# Properties predicted by machine learning (not calculations)

| Compound | Symmetry | System | Functional | Remark | Result |
|---|---|---|---|---|---|
| Fddd TiGe2(010) on Pnma YF3(010) | - | - | ML-r²SCAN+rVV10 with HSE06 band edges | this method failed a lab check | Φ$_{Bn}$ 3.62 eV |
| monoclinic HfNb$_{2}$S | C2/m, monoclinic | - | ML-r²SCAN | - | modulus of rigidity (G) 66 GPa |
| amorphous B55Se45 oxynitride with 44% N | - | - | ML-r²SCAN with HSE06's shift | a learned potential made the glass; this method failed a lab check | estimated Tauc band gap 3.31 eV |
| tetragonal LiAg$_{2}$NbSe$_{4}$ | P-42m, tetragonal | (211) surface plane | ML-r²SCAN+rVV10 | - | ionization potential 4.91 eV |
| rhombohedral Cs$_{2}$Pd$_{2}$O$_{3}$ | R-3m, rhombohedral | - | ML-r²SCAN | - | clamped-ion dielectric permittivity ε(∞) 4.65 |
| orthorhombic ZrCa$_{2}$Sb | Pmma, orthorhombic | - | ML-r²SCAN | - | formation enthalpy -0.62 eV/atom |
| Mo$_{2}$C(111) (Pbcn) on a FeP$_{2}$(010) (Pnnm) substrate | - | - | ML-r²SCAN+rVV10 with HSE06 band edges | this method failed a lab check | Φ$_{Bn}$ 0.34 eV |
| Hf-Zr-O-N glass (cation ratio Hf:Zr = 91:9, N/(N+O) = 0.49) | - | - | ML-r²SCAN with HSE06's shift | a learned potential made the glass; this method failed a lab check | estimated Tauc band gap 3.18 eV |
| NbGa$_{3}$ on top of Si(111) | - | - | ML-r²SCAN with HSE06 band edges | this method failed a lab check | Φ$_{Bn}$ 0.53 eV |
| tetragonal La$_{2}$YGaN | P4/mmm, tetragonal | - | ML-r²SCAN | - | electrical resistivity at 300 K 49 micro-ohm cm |
| Na3Ba2SrBiSb2 | P3 | - | ML-HSE | - | estimated band gap 1.37 eV |
| monoclinic MgZn$_{2}$S$_{3}$ | Cc, monoclinic | F replacing S | an ML model of the study of a defect (r²SCAN, against HSE06's band edges, with one trapped carrier's self-interaction removed) | further charges may be stable | ΔE$_{f}$ of the defect at midgap under optimal growth conditions for its formation 1.16 eV |
| MoSi$_{2}$(001) (I4/mmm) on a ZrSiO$_{4}$(100) (I4$_{1}$/amd) substrate | - | - | ML-r²SCAN+rVV10 with HSE06 band edges | this method failed a lab check | Φ$_{Bn}$ 1.52 eV |
| Hf$_{5}$Si$_{3}$ on top of c-BN(110) | - | - | ML-r²SCAN | - | interface energy 3.16 J m⁻² |
| Ta$_{2}$Co on top of AlAs(110) | - | - | ML-r²SCAN | - | interface energy 1.12 J m⁻² |
| orthorhombic Ba$_{2}$MgAsP | Pcca, orthorhombic | Ba interstitial, Δμ at the growth limit of lowest defect ΔH$_{f}$ | ML-r²SCAN with HSE06 band edges | further charges may be stable | energy of defect formation with the Fermi level at the gap centre 1.85 eV |
| hexagonal HfNiP | P-6m2, hexagonal | - | ML-r²SCAN | - | Drude plasma frequency 4.81 eV |
| monoclinic C$_{8}$Cl$_{10}$FBO$_{4}$ | C2, monoclinic | - | ML-HSE | - | estimated band gap 4.72 eV |
| La$_{0.38}$Si$_{0.28}$Sc$_{0.24}$Ta$_{0.1}$O$_{x}$ glass | - | - | ML-r²SCAN | a learned potential made the glass | energy of formation per atom -3.45 eV/atom |
| In0.5Ga0.5As0.75P0.25/Hg0.6875Mg0.3125S on Ge0.875Sn0.125(110) | - | - | ML-HSE06 + SOC | this method failed a lab check | CBO (Hg$_{0.6875}$Mg$_{0.3125}$S − In$_{0.5}$Ga$_{0.5}$As$_{0.75}$P$_{0.25}$) -0.56 eV |
| orthorhombic KFeGeS$_{6}$ | Pnma, orthorhombic | - | ML-r²SCAN+rVV10 | - | formation enthalpy -0.55 eV/atom |
| trigonal Pm$_{47}$Dy$_{16}$MnCu$_{2}$Au$_{5}$ | P-3m1, trigonal | (11-20) surface plane | ML-r²SCAN | - | surface energy σ 0.99 J m⁻² |
| tetragonal Mg$_{3}$Sn | P4/mmm, tetragonal | (111) surface plane | an ML model of the study of adsorption in HSE06+D4 (starting from r²SCAN+rVV10's structures) | - | S adsorption energy (HSE06+D4) -1.82 eV |
| Al-Zr-Ti-O-N glass (cation ratio Al:Zr:Ti = 63:20:17, N/(N+O) = 0.47) | - | - | ML-r²SCAN+rVV10 | a learned potential made the glass | ΔE$_{form}$ -2.40 eV/atom |